At the ML-r2SCAN+U shifted to the HSE06 gap level, Ni2CrNbO6 (P21/c) shows a 589 nm birefringence of 0.051. According to ML-r2SCAN+rVV10 shifted to the HSE06 gap, monoclinic Ti₃H₉Cl₂RbNO₂ (P2₁/c, #14) has a 589 nm birefringence of 0.134. At the ML-r2SCAN shifted to the HSE06 gap level, orthorhombic Cs₂F₃ (Imma, #74) shows a 589 nm birefringence of 0.26. According to ML-r2SCAN+rVV10 shifted to the HSE06 gap, orthorhombic Cs₅AsO₄F₂ (Amm2, #38) has a 589 nm birefringence of 0.0049. At the ML-r2SCAN shifted to the HSE06 gap level, monoclinic K₃Cd₂SbO₆ (C2/m, #12) shows a 589 nm birefringence of 0.064. At the ML-r2SCAN+U shifted to the HSE06 gap level, monoclinic Cs₃GaF₈ (C2/c, #15) shows a 589 nm birefringence of 0.120. According to ML-r2SCAN+rVV10 shifted to the HSE06 gap, triclinic C₅H₁₁F₄N₂P (P1̄, #2) has a 589 nm birefringence of 0.139. At the ML-r2SCAN+U shifted to the HSE06 gap level, PO(SO4) (Pnma) shows a 589 nm birefringence of 0.161. According to ML-r2SCAN+U shifted to the HSE06 gap, La2MnTiO6 (P21/c) has a 589 nm birefringence of 0.034. According to ML-r2SCAN+U+rVV10 shifted to the HSE06 gap, triclinic C₂H₆KO₁₀P₂V₂ (P1̄, #2) has a 589 nm birefringence of 0.135. According to ML-r2SCAN+rVV10 shifted to the HSE06 gap, monoclinic Ba₂TbBr₇ (P2₁/c, #14) has a 589 nm birefringence of 0.0174. At the ML-r2SCAN+U shifted to the HSE06 gap level, Ac2Nd3FeO9 (Cmc21) shows a 589 nm birefringence of 0.0190. According to ML-r2SCAN shifted to the HSE06 gap, triclinic CsLiS₂O₇ (P1̄, #2) has a 589 nm birefringence of 0.0128. At the ML-r2SCAN+rVV10 shifted to the HSE06 gap level, Cs2UO2Cl4 (C2/m) shows a 589 nm birefringence of 0.055. At the ML-r2SCAN+rVV10 shifted to the HSE06 gap level, monoclinic Mn₂H₆Br₂SSn (P2₁/c, #14) shows a 589 nm birefringence of 0.099. At the ML-r2SCAN shifted to the HSE06 gap level, tetragonal AlRuO₄ (I4₁/a, #88) shows a 589 nm birefringence of 0.71. At the ML-r2SCAN+rVV10 shifted to the HSE06 gap level, triclinic C₄H₈MgN₂O₈S (P1̄, #2) shows a 589 nm birefringence of 0.31. At the ML-r2SCAN shifted to the HSE06 gap level, monoclinic BaTeO₂(SO₄) (P2₁/c, #14) shows a 589 nm birefringence of 0.090. According to ML-r2SCAN shifted to the HSE06 gap, monoclinic LiCaMoO₄Cl (P2₁/m, #11) has a 589 nm birefringence of 0.030. At the ML-r2SCAN shifted to the HSE06 gap + SOC level, trigonal Cs₂TaNiH₆ (P3̄m1, #164) shows a 589 nm birefringence of 0.86. At the ML-r2SCAN shifted to the HSE06 gap level, tetragonal SrTeRh₂O₇ (I4₁/a, #88) shows a 589 nm birefringence of 0.231. According to ML-r2SCAN+U shifted to the HSE06 gap, Li2FeAs2O7 (P21) has a 589 nm birefringence of 0.026. According to ML-r2SCAN+U shifted to the HSE06 gap, trigonal PtGeTeO₆ (P3̄1c, #163) has a 589 nm birefringence of 0.085. According to ML-r2SCAN+rVV10 shifted to the HSE06 gap, monoclinic AgS₃ (C2, #5) has a 589 nm birefringence of 1.02.